Output of a DFT surrogate for materials that may not exist.

We ran ML-DFT-r2SCAN on the tricopper silicide (021) surface (#59) and found that its tensile surface stress averaged over directions is 1.74 N/m.